# Output of a DFT surrogate

ML-r2SCAN run on Mn8GeBi7 (P-1), (01-1)-oriented surface finished: work function = 4.22 eV